Values estimated by a neural network for possibly hypothetical materials (not first-principles results)

Crystal; Space group; Case; Functional; Remark; Result
silica(001) (α-cristobalite structure) covered by aluminum(111); -; -; ML-r²SCAN+rVV10 with HSE06 band edges; -; electron injection barrier 2.8 eV
Sc5Si3 on 6H-SiC(000-1); -; -; ML-r²SCAN with HSE06 band edges; this method failed a lab check; electron injection barrier 0.9 eV
La4Al4Ge3RhAu3; P1; -; ML-r2SCAN; -; plasma energy 2.5 eV
InRhSbO6; P-31c, #163; -; ML-r2SCAN; -; plasma energy 1.1 eV
SrGeO2S; Cmcm, #63; neutral O vacancy, O-rich growth conditions; ML-r2SCAN; -; E_f 3.6 eV
NaV10CoNiO28; P63mc, #186; -; ML-r²SCAN+U; without LO-TO splitting; highest phonon wavenumber at q = 0 (without LO–TO splitting) 1048 cm⁻¹
As2Pt4In; R-3m, #166; -; ML-r2SCAN; -; plasma energy 5.1 eV
HfFeSi3; Immm, #71; -; ML-r2SCAN; -; shear modulus 108 GPa
YAg2Re2; I4/mmm, #139; -; ML-r2SCAN; -; predicted energy band gap 0.0 eV
Li2PbS3; Imm2, #44; -; ML-r²SCAN+rVV10; -; predicted energy band gap 1.0 eV
1L-antimonene/tantalum nitride (110); -; -; ML-r²SCAN+rVV10; -; unrelaxed interfacial cleavage energy 2.5 J/m^2
amorphous Al64H36 at 1.587 g/cm³; -; -; ML-r²SCAN+rVV10; a learned potential made the glass; elastic modulus 50 GPa
La3Al2; Immm, #71; -; ML-r2SCAN; -; bulk modulus K 43 GPa
La2MgWO6; P-1; -; ML-r²SCAN+U; -; bulk modulus K 154 GPa
ZrAl4N5; Immm, #71; neutral N vacancy, N-rich growth conditions; ML-r2SCAN; -; E_f 3.7 eV
1L-BiOBr/zirconium silicon telluride; -; -; ML-r²SCAN+rVV10; -; unrelaxed interfacial cleavage energy 0.2 J/m^2
a-Hf0.64Si0.28Ti0.08Ox; -; -; ML-r²SCAN+rVV10; a learned potential made the glass; volumetric mass density 6.9 g/cm3
SrCa5Bi6; P2/m, #10; (001) facet; ML-r2SCAN; -; work function Φ 3.1 eV
CrSb2S6; P1, #1; -; ML-r²SCAN+U; -; bulk modulus K 25 GPa
Sr2ZnOsO6; I4/m; -; ML-r2SCAN; -; enthalpy of formation -2.2 eV atom⁻¹
CdGeP2; I-42d, #122; -; ML-r2SCAN; -; r2SCAN-BTE orientationally averaged lattice thermal conductivity at 300 K in the isotopically pure limit 15 W/(m K)
Ge2SiS4; P21/c, #14; Al replacing Si, in the growth limit that most favours this defect; ML-r²SCAN+rVV10 with HSE06 band edges; further charges may be stable; energy of defect formation with the Fermi level at the gap centre 0.1 eV
MgCd3O4; P-43m, #215; interstitial H; an ML model of the study of a defect (r²SCAN, against HSE06's band edges); further charges may be stable; mid-gap defect formation energy in the most favourable chemical-potential limit -0.5 eV
1L-MoSi2N4/silver(110); -; -; ML-r²SCAN+rVV10; -; unrelaxed interfacial cleavage energy 0.4 J/m^2
amorphous Sn52In33Zr11Ge4 oxide; -; -; ML-r2SCAN; a learned potential made the glass; static k value 16
Mn2Fe3Sb4; P42/m, #84; -; ML-r2SCAN; -; plasma energy 2.9 eV
Mn2IrTcO6; R32; -; ML-r2SCAN; -; shear modulus 69 GPa
BaZnI4; Pnna, #52; T = 300 K; ML-r²SCAN+rVV10; -; isotopically pure lattice thermal conductivity 0.4 W/(m K)
Sc2O3; Ia-3, #206; Pr replacing Sc, in the growth limit that most favours this defect; ML-r²SCAN with HSE06 band edges; further charges may be stable; energy of defect formation with the Fermi level at the gap centre 1.1 eV
Ba2LaTa3O11; Immm, #71; (La_Ba + Ba_La) defect complex, charge: 0; ML-r2SCAN; -; E_f (close antisite pair) 0.1 eV
CsK2TaSO3; R3c, #161; -; ML-r2SCAN; -; hole effective mass 11 m_e
Cs2HfBr3Cl3; P21, #4; T = 300 K; ML-r²SCAN+rVV10; -; isotopically pure lattice thermal conductivity 0.3 W/(m K)